Surrogate-model predictions

α-quartz silica (P3_221), vanadium interstitial neighboring a tin dopant on a silicon site by ML-HSE06 (remark: shallow levels aren't counted) → (-/2-) CTL above the VBM 7.74 eV
monoclinic HfO2 (P21/c), C on Hf's site next to Mn on Hf's site by estimated HSE06 (remark: shallow levels aren't counted) → (3+/2+) CTL above the VBM 0.39 eV
monoclinic zirconia (P2_1/c), Si_{O}-Mn_{Zr} by surrogate HSE06 (remark: shallow levels aren't counted) → (2-/3-) CTL above the VBM 3.89 eV
wurtzite AlN (P63mc), C on Al's site next to Si on Al's site by estimated HSE06 (remark: shallow levels aren't counted) → (0/-) CTL above the VBM 4.52 eV
HZO (HfZrO4) (Pc), La_{Hf}-Ge_{Zr}, ordered alloy structure by surrogate HSE06 (remark: shallow levels aren't counted) → (0/-) CTL above the VBM 0.99 eV